# Estimates from a network trained on simulations for materials that may not exist

## SrHSi3 [I4mm]
ML-DFT (r2SCAN) results
C11: 105 GPa

## AcGdTiO5 [P2_1/m]
ML-DFT (r2SCAN) results
cohesive energy (E_coh): 6.97 eV/atom